Throughout this document, values are a machine-learned model's estimates of what the named functional would produce, not calculations or measurements. Some random noise has been added.

Estimated association energy (energy released on pairing, with all species neutral) for the N interstitial and a single Ni atom replacing Al in adjacent positions in the LaAlO3 (R-3c) lattice (ML-predicted HSE06): 1.63 eV.
With exchange and correlation described by ML-predicted HSE06, the pair binding energy (neutral charge states, negative if unbound) for interstitial vanadium paired with Bi at a site normally held by Te at nearest-neighbour distance in ZnTe is 2.3 eV.
Next is a complex of N at a site normally held by O and Y at a site normally held by Si at nearest-neighbour separation in HfSiO4, where ML-predicted HSE06 puts the binding energy (neutral pair relative to its separate neutral parts, positive if bound) at about 1.03 eV.
The neutral binding energy (referenced to the two isolated neutral defects, positive if pairing is favoured) for interstitial H with the Cu interstitial as its nearest neighbour in rhombohedral LaAlO3, according to ML-predicted HSE06, is about 0.87 eV.
Result for Co at an interstitial site in the first coordination shell of the Mn interstitial in zinc-blende ZnSe, ML-predicted HSE06 level, pair binding strength (energy by which the neutral pair lies below its separate neutral constituents): about 1.74 eV.
The predicted binding energy (energy released when two neutral defects form a neutral pair) for the first-neighbour pair formed by an extra Ni atom between lattice sites and a single Zn interstitial in In2O3, using ML-predicted HSE06, is 0.4 eV.
Within the ML-predicted HSE06 approximation, the binding energy (separated minus paired, all defects neutral) for a defect pair in ZnSe with a single Si atom replacing Se next to La substituting for Zn takes the value 2.0 eV.
[ML-predicted HSE06] The pair dissociation energy (energy needed to split the neutral pair into isolated neutral defects) for the first-neighbour pair formed by one Sn atom in place of a host Zr atom and P substituting for O in ZrSiO4 is about 0.8 eV.
According to ML-predicted HSE06, the neutral complex binding energy for Pt substituting for Sn next to a single B atom replacing Sn in SnO2 equals about 0.3 eV.
ML-predicted HSE06 | interstitial W and the Sc_i defect side by side in HfZrO4 | neutral-state binding energy | 0.04 eV
Result for a complex of an extra Li atom between lattice sites and vanadium at a site normally held by In at nearest-neighbour separation in bixbyite In2O3 (remark: all defects neutral), ML-predicted HSE06 level, defect-pair binding energy: about -0.1 eV.
The pair binding strength (energy by which the neutral pair lies below its separate neutral constituents) obtained with ML-predicted HSE06 for Ag occupying one Ca site in the first coordination shell of substitutional Cd on the Ca site in CaF2 (Fm-3m) is about 1.35 eV.
